# ML estimates (not simulated directly)

Within ML-DFT-r2SCAN, YHf on amorphous HfO2 (remark: a learned potential made the glass; this method failed a lab check) is found to have an effective work function of 3.31 eV.
Within ML-r2SCAN+U, PaZrMoO6 (No. 163) is found to have a mean electron mass of 15.3 electron masses.